Estimated by a model fitted to DFT

ferroelectric orthorhombic HfO2, vacant hafnium site complexed with a beryllium interstitial defect by ML-estimated DFT-HSE06 => binding energy of the complex for Va_Hf⁴⁻ + Be_i⁰ -> (Va_Hf-Be_i)⁴⁻ (positive means attraction) 1.42 eV
cubic In2O3, magnesium substitutional on indium complexed with the indium self-interstitial by ML-estimated DFT-HSE06 => binding energy of the complex for neutral defects (positive means attraction) 4.19 eV
hexagonal GeO2, manganese substitutional on germanium complexed with a niobium substitutional on germanium by ML-predicted DFT-HSE06 => binding energy of the complex for Mn_Ge⁻ + Nb_Ge⁺ -> (Mn_Ge-Nb_Ge)⁰ (positive means attraction) 1.25 eV
antiferrodistortive SrTiO3, copper substitutional on titanium complexed with a magnesium substitutional on strontium by surrogate DFT-HSE06 => binding energy of the complex for Fermi energy at mid-gap (positive means attraction) 0.1 eV
diamond cubic Si (Fd-3m), As on Si's site next to interstitial Na by ML-estimated DFT-HSE06 => binding energy of the complex for Fermi energy at the valence band edge (positive means attraction) -0.46 eV
HfZrO4 (Pc), Hf on O's site next to Sc on Hf's site, an ordered alloy by ML-estimated DFT-HSE06 => binding energy of the complex for Hf_O⁻ + Sc_Hf⁻ -> (Hf_O-Sc_Hf)²⁻ (positive means attraction) 0.27 eV
bixbyite Y2O3, beryllium interstitial defect complexed with a copper interstitial defect by ML-DFT-HSE06 => binding energy of the complex for Be_i⁰ + Cu_i⁺ -> (Be_i-Cu_i)⁺ (positive means attraction) 0.53 eV
wurtzite GaN (P63mc), Sn on Ga's site next to interstitial Li by ML-predicted DFT-HSE06 => binding energy of the complex for Fermi energy at the conduction band edge (positive means attraction) -0.13 eV
diamond-cubic Ge (Fd-3m), Bi on Ge's site next to interstitial Li by ML-predicted DFT-HSE06 => binding energy of the complex for Bi_Ge⁺ + Li_i⁺ + 2 e⁻ -> (Bi_Ge-Li_i)⁰ (positive means attraction) 0.06 eV
3C-SiC (F-43m), C on Si's site next to Ga on Si's site by ML-predicted DFT-HSE06 => binding energy of the complex for Fermi energy at the conduction band edge (positive means attraction) 0.01 eV
zinc-blende InP (F-43m), copper interstitial defect complexed with a sodium interstitial defect by ML-predicted DFT-HSE06 => binding energy of the complex for Cu_i⁺ + Na_i⁺ -> (Cu_i-Na_i)²⁺ (positive means attraction) -0.19 eV
zinc-blende ZnTe, carbon substitutional on tellurium complexed with an yttrium substitutional on zinc by surrogate DFT-HSE06 => binding energy of the complex for neutral defects (positive means attraction) 2.69 eV
α-quartz SiO2 (P3221), antimony substitutional on silicon complexed with a strontium substitutional on silicon by surrogate DFT-HSE06 => binding energy of the complex for Sb_Si⁺ + Sr_Si⁰ -> (Sb_Si-Sr_Si)⁺ (positive means attraction) 1.08 eV
Cu2O (Pn-3m), carbon substitutional on oxygen complexed with a zirconium substitutional on copper by ML-estimated DFT-HSE06 => binding energy of the complex for C_O⁰ + Zr_Cu⁺ -> (C_O-Zr_Cu)⁺ (positive means attraction) 0.49 eV
BN (F-43m), S on N's site next to interstitial Be by ML-predicted DFT-HSE06 => binding energy of the complex for S_N⁺ + Be_i⁰ -> (S_N-Be_i)⁺ (positive means attraction) 0.29 eV
zinc-blende ZnS (F-43m), silver substitutional on zinc complexed with a copper interstitial defect by estimated DFT-HSE06 => binding energy of the complex for neutral defects (positive means attraction) 3.25 eV
hexagonal La2O3 (P-3m1), Sb on La's site next to interstitial Cr by ML-predicted DFT-HSE06 => binding energy of the complex for Sb_La⁰ + Cr_i²⁺ -> (Sb_La-Cr_i)²⁺ (positive means attraction) 1.13 eV
InGaZnO4 (P2/m), Mg on Zn's site next to interstitial Cr, an ordered alloy by ML-estimated DFT-HSE06 => binding energy of the complex for Mg_Zn⁰ + Cr_i⁰ -> (Mg_Zn-Cr_i)⁰ (positive means attraction) 0.09 eV
monoclinic Ga2O3, titanium substitutional on gallium complexed with a nickel interstitial defect by estimated DFT-HSE06 => binding energy of the complex for Ti_Ga⁺ + Ni_i⁺ -> (Ti_Ga-Ni_i)²⁺ (positive means attraction) -0.48 eV
zinc-blende GaSb, phosphorus substitutional on gallium complexed with a copper interstitial defect by surrogate DFT-HSE06 => binding energy of the complex for P_Ga⁰ + Cu_i⁺ -> (P_Ga-Cu_i)⁺ (positive means attraction) 0.45 eV
theta-Al2O3 (C2/m), W on Al's site next to Zr on Al's site by ML-estimated DFT-HSE06 => binding energy of the complex for W_Al²⁺ + Zr_Al⁺ -> (W_Al-Zr_Al)³⁺ (positive means attraction) -0.82 eV
ceria (CeO2) (Fm-3m), calcium substitutional on cerium complexed with a carbon interstitial defect by estimated DFT-HSE06 => binding energy of the complex for Fermi energy at mid-gap (positive means attraction) 2.14 eV
monoclinic ZrO2, lithium substitutional on zirconium complexed with a niobium substitutional on zirconium by ML-estimated DFT-HSE06 => binding energy of the complex for Li_Zr⁰ + Nb_Zr⁺ -> (Li_Zr-Nb_Zr)⁺ (positive means attraction) 0.24 eV
wurtzite AlN (P63mc), As on N's site next to S on N's site by ML-predicted DFT-HSE06 => binding energy of the complex for Fermi energy at the valence band edge (positive means attraction) -0.95 eV
ZB GaAs, tantalum substitutional on gallium complexed with a lithium interstitial defect by estimated DFT-HSE06 => binding energy of the complex for neutral defects (positive means attraction) 0.19 eV
cubic GaP, beryllium substitutional on gallium complexed with a silicon substitutional on gallium by ML-estimated DFT-HSE06 => binding energy of the complex for neutral defects (positive means attraction) 2.58 eV
wurtzite ZnO (P63mc), phosphorus substitutional on zinc complexed with a sulfur substitutional on oxygen by ML-predicted DFT-HSE06 => binding energy of the complex for P_Zn⁺ + S_O⁰ -> (P_Zn-S_O)⁺ (positive means attraction) 0.29 eV
zinc-blende Si0.5Ge0.5, beryllium interstitial defect complexed with a vanadium interstitial defect, ordered alloy by ML-estimated DFT-HSE06 => binding energy of the complex for Be_i⁰ + vanadium_i²⁺ -> (Be_i-vanadium_i)²⁺ (positive means attraction) 0.68 eV
rutile SnO2, beryllium substitutional on tin complexed with a molybdenum substitutional on tin by ML-predicted DFT-HSE06 => binding energy of the complex for Be_Sn⁻ + Mo_Sn²⁺ -> (Be_Sn-Mo_Sn)⁺ (positive means attraction) 1.46 eV
beta-Si3N4, yttrium substitutional on silicon complexed with a hydrogen interstitial defect by surrogate DFT-HSE06 => binding energy of the complex for Y_Si⁻ + H_i⁺ -> (Y_Si-H_i)⁰ (positive means attraction) 1.46 eV
2H-MoS2 (P63/mmc), silicon substitutional on molybdenum complexed with the molybdenum self-interstitial by ML-estimated DFT-HSE06 => binding energy of the complex for Si_Mo²⁻ + Mo_i²⁺ -> (Si_Mo-Mo_i)⁰ (positive means attraction) 2.69 eV
2H-WSe2, barium substitutional on tungsten complexed with a fluorine substitutional on selenium by ML-estimated DFT-HSE06 => binding energy of the complex for Ba_W²⁻ + F_Se⁰ -> (Ba_W-F_Se)²⁻ (positive means attraction) 2.18 eV